Within ML-r2SCAN+rVV10 with HSE06 band edges, the Ti (10-10) (P63/mmc)/ZnF2 (110) (P42/mnm) interface, fit 2 (remark: this method failed a lab check) is found to have a barrier height ΦBn of 0.94 eV.
gold sulfide (Au3S8) (#148) was studied in ML-HSE06, where its predicted Eg equals 0.00 eV.
Within ML-r2SCAN with HSE06's shift, amorphous Si60Al31B9 oxide (remark: a learned potential made the glass; this method failed a lab check) is found to have a predicted Tauc optical gap of 6.75 eV.
intermetallic Ti3Rh2Au3 (#189) was studied in ML-r2SCAN, where its unscreened plasma frequency equals 2.85 eV.
the IrO2 (100) (P42/mnm)/Sr2TiO4 (001) (I4/mmm) interface was studied in ML-r2SCAN+rVV10 with HSE06 band edges (remark: this method failed a lab check), where its barrier height ΦBn equals 1.65 eV.
A zirconium-for-erbium substitution in ErAsS3 (#62) was studied in ML-r2SCAN+rVV10 with HSE06 band edges (remark: further charges may be stable; 4f levels left out), where its donor level (+1/0) above Ev equals 1.34 eV.
Within ML-r2SCAN, the (010) surface of Cu17Si18 (C2/m) is found to have a r²SCAN adsorption energy of N of -0.62 eV.
Zr2HfMg2CN4 (#160) was studied in ML-r2SCAN, where its enthalpy of formation equals -1.48 eV/atom.
BeGaTiO3(BO3) (P-1) was studied in ML-r2SCAN+U, where its shear modulus equals 95 GPa.
BaCl2·2H2O (C2/c) was studied in ML-r2SCAN, where its static dielectric constant ε0 equals 7.9.
O on P's site in ScB3P4 (P-43m) was studied in ML-r2SCAN with HSE06 band edges (remark: further charges may be stable), where its donor level (+1/0) above Ev equals 0.92 eV.
Within ML-r2SCAN, BaPtV2O8 (P-3) is found to have an effective mass of electrons of 4.3 m_e.
Within ML-r2SCAN, amorphous Sn67Hf33 oxide (remark: a learned potential made the glass) is found to have a DC dielectric constant of 15.7.
KTlSnF4 (P-1) was studied in ML-r2SCAN, where its effective mass of electrons equals 0.83 m_e.
Within ML-r2SCAN, PbGe2O6 (#18) is found to have an effective mass of electrons of 0.215 m_e.
Within ML-r2SCAN, an amorphous SiO2/HfO2 stack with a layer of strontium oxide (remark: a learned potential made the glass; this method failed a lab check; the HfO2 is largely crystalline) is found to have a threshold-voltage change (ΔVTH) of -1.148 V.
Within ML-HSE06 + spin-orbit coupling, the In0.375Ga0.625As0.375Sb0.625/In0.25Ga0.75Sb heterojunction, coherently strained to (001)-oriented In0.125Al0.875Sb (remark: this method failed a lab check) is found to have a valence-band offset (first layer minus the second layer) of -0.09 eV.
The (110) face of Ag7Cu3Ga3Mg11La (#216) was studied in ML-r2SCAN, where its E_surf equals 0.95 J/m^2.
The (1-11) face of Cu4CoUCa4Ge11 (#1) was studied in an ML model of the study of adsorption in HSE06+D4 (starting from r2SCAN's structures), where its E_ads of CO (HSE06+D4) equals -1.63 eV.
Within an ML model of the study of a defect (r2SCAN, against HSE06's band edges), a fluorine-for-oxygen substitution in potassium uranium vanadium oxide (KUVO6) (#14) (remark: further charges may be stable) is found to have a formation energy of the defect with the Fermi level at mid-gap, under growth conditions that favour it of -0.03 eV.
The (101) surface of La2AgAuO6 (P2/c) was studied in ML-r2SCAN, where its E_surf equals 0.80 J/m^2.
Within ML-r2SCAN+rVV10, lanthanum cobalt antimonide (La2CoSb3) (#99) is found to have a bulk modulus B of 66 GPa.
Within ML-r2SCAN, intermetallic Cu3Sn4 (#166) is found to have an electrical resistivity at 300 K of 8.7 micro-ohm cm.
Within ML-HSE06, a gallium-for-mercury substitution in HgCu2SiTe4 (#121) (remark: further charges may be stable) is found to have an acceptor level (0/-1) above Ev of 0.93 eV.
Within ML-r2SCAN with HSE06 band edges, the Nb3Sb/GaP (100) interface (remark: this method failed a lab check) is found to have a barrier height ΦBn of 1.11 eV.
Within ML-r2SCAN, ruthenium manganese oxide (Ru4MnO8) (#166) is found to have a shear modulus of 60 GPa.
Within ML-r2SCAN, indium aluminum telluride (InAlTe2) (#186) is found to have an ion-clamped dielectric constant of 7.78.
Sr2SnS4 (100) (Ama2) on top of PtAs2 (110) (Pa-3) was studied in ML-r2SCAN+rVV10 with HSE06 band edges, where its valence-band offset (film minus the substrate) equals -1.61 eV.
Within an ML model of a learned potential, a-As36Sb9Se55 is found to have a dens. of 4.45 g/cm^3.
Sr-terminated SrHfO3 (010) with a RuAl (110) overlayer was studied in ML-r2SCAN+rVV10 with HSE06 band edges, where its barrier height ΦBn equals 2.39 eV.
Within ML-r2SCAN, the (310) surface of Fe3TiAl (Pm-3m) is found to have an electron work function of 4.01 eV.
Within ML-r2SCAN, O in Pt at 450 K is found to have a segregation free energy at grain boundaries (ΔF_seg) of -0.57 eV.